| Crystal | Space group | Case | Method | Remark | Result |
|---|---|---|---|---|---|
| ZnTiO$_3$ (zinc metatitanate) | R3c, No. 161 | bismuth substituting for titanium | an ML model of the study of a defect (r2SCAN, against HSE06's band edges, with one trapped carrier's self-interaction removed) | further charges may be stable | E$_f$(defect) at E$_F$ = (E$_V$ + E$_C$)/2 for the most favorable chemical potentials 1.62 eV |
| AgCuGaBS4 | I-4 | (101) surface | ML-r2SCAN+rVV10 | - | surface energy 0.60 J/m^2 |
| (110)-oriented Al$_3$Ga$_{12}$YP$_{16}$ surface | I$\bar{4}$3m, No. 217 | from the bulk band edges | ML-r2SCAN+rVV10 | - | ionization potential 5.53 eV |
| F$\bar{4}$3m CdSe (110)/F$\bar{4}$3m CdS (100) stack, coincidence cell 2 | - | - | ML-r2SCAN+rVV10 with HSE06 band edges | - | E$_v$(CdSe) - E$_v$(CdS) 0.65 eV |
| Sr$_6$Te$_3$Se$_2$O | C2/m, No. 12 | - | ML-r2SCAN and r2SCAN+rVV10 | - | high-frequency dielectric constant ε$_∞$ 5.06 |
| body-centered cubic molybdenum | - | P at infinite dilution | ML-r2SCAN | - | solution energy referenced to the solute's elemental chemical potential -0.04 eV |
| W$_2$Gd$_3$SbO$_{12}$ | Pc, No. 7 | - | ML-r2SCAN | - | ion-clamped dielectric constant (r²SCAN) 4.99 |
| Ti$_2$MnO$_6$ | I4$_1$md, No. 109 | - | ML-r2SCAN+U | - | electron effective mass 1.39 mₑ |
| InRhPtAl | Pmmm | - | ML-r2SCAN | - | ΔH$_f$ -0.74 eV/atom |
| P6/mmm HfB$_2$ (11$\bar{2}$0) deposited on I$\bar{4}$2m Cu$_2$CdSnS$_4$ (103), coincidence cell 3 | - | - | ML-r2SCAN+rVV10 with HSE06 band edges | this method failed a lab check | electron injection barrier 0.37 eV |
| ScGa | Pm-3m | - | ML-r2SCAN+rVV10 | - | estimated VBM–CBM gap 0.00 eV |
| Lu$_6$AgY$_{11}$B$_{60}$ | P4/mmm, No. 123 | - | ML-r2SCAN | - | shear modulus of elasticity 114 GPa |
| Ni3Sb on c-BN(001) | - | - | ML-r2SCAN with HSE06 band edges | this method failed a lab check | electron injection barrier 3.46 eV |
| melt-quenched amorphous Hf$_{20.4}$Si$_{11.6}$Mg$_2$O$_{66}$ | - | - | ML-r2SCAN with HSE06's shift | a learned potential made the glass; this method failed a lab check | estimated Tauc bandgap E$_g$ 5.82 eV |
| melt-quenched amorphous Hf$_{26.2}$Lu$_{11.2}$O$_{48.7}$N$_{13.7}$ | - | - | ML-r2SCAN with HSE06's shift | a learned potential made the glass; this method failed a lab check | estimated Tauc bandgap E$_g$ 3.88 eV |
| Ag$_2$P$_3$ | C2/m, No. 12 | carbon substituting for phosphorus | ML-r2SCAN with HSE06 band edges | further charges may be stable | (-/0) level relative to the valence band maximum 0.15 eV |
| melt-quenched amorphous germanium-arsenic-antimony-tellurium-selenium (5 at.% Ge, 30 at.% As, 9 at.% Sb, 38 at.% Te and 18 at.% Se) | - | - | an ML model of a learned potential | - | mass density ρ$_m$ 5.13 g/cm3 |
| melt-quenched amorphous silicon-tellurium-selenium-sulfur (18 at.% Si, 25 at.% Te, 43 at.% Se and 14 at.% S) | - | - | ML-r2SCAN+rVV10 | a learned potential made the glass | formation energy -0.21 eV/atom |
| (100)-oriented Zn$_4$CaSe$_5$ surface | P2$_1$3, No. 198 | - | ML-r2SCAN+rVV10 | - | surface energy 0.52 J/m^2 |
| Th3Co4In13 | Pm-3n | - | ML-r2SCAN | - | shear modulus of elasticity 47.1 GPa |
| (01$\bar{1}$1)-oriented GeSb$_4$Po$_7$ surface | P$\bar{3}$m1, No. 164 | - | ML-r2SCAN+rVV10 | - | surface energy 0.39 J/m^2 |
| (0001)-oriented Ni$_3$Pt$_4$ surface | P6$_3$/mmc, No. 194 | - | ML-r2SCAN | - | workfunction 5.30 eV |
| HgLiBaP$_2$ | R3m, No. 160 | - | ML-r2SCAN | - | ΔH$_f$ -0.69 eV/atom |
| Bi$_2$InAlS$_6$ | Ama2, No. 40 | - | ML-HSE06 | - | estimated VBM–CBM gap 2.42 eV |
| AlSnAs8 | P-1 | (100) surface | ML-r2SCAN+rVV10 | - | surface energy 0.38 J/m^2 |
| RbAlF$_4$ (rubidium tetrafluoroaluminate) | P2$_1$/m, No. 11 | - | ML-r2SCAN | - | estimated VBM–CBM gap 7.71 eV |
| Pnma NiSi (001)/F$\bar{4}$3m AlAs (110) interface | - | - | ML-r2SCAN+rVV10 | this method failed a lab check | work of separation 1.49 J/m^2 |
| Ti$_3$Sc$_5$ | P6$_3$/mcm, No. 193 | (Ti_Sc + Sc_Ti) defect complex, charge: 0 | ML-r2SCAN | - | formation energy of a pair of neighbouring anti-site defects 0.42 eV |
| amorphous Si79B11Na10 oxide | - | - | ML-r2SCAN with HSE06's shift | a learned potential made the glass; this method failed a lab check | estimated Tauc bandgap E$_g$ 7.42 eV |
| Al$_2$Cu$_2$TeS$_3$ | C2, No. 5 | carbon substituting for sulfur | ML-r2SCAN with HSE06 band edges | further charges may be stable | (-/0) level relative to the valence band maximum 0.63 eV |
| I$\bar{4}$3m Li$_3$NbO$_4$ (100)/R$\bar{3}$c Al$_2$O$_3$ (11$\bar{2}$3) stack | - | - | ML-r2SCAN+rVV10 with HSE06 band edges | - | E$_v$(Li$_3$NbO$_4$) - E$_v$(Al$_2$O$_3$) -0.35 eV |
| (201)-oriented Nb$_2$Zr$_2$C$_3$ surface | C2/m, No. 12 | - | ML-r2SCAN | - | workfunction 3.47 eV |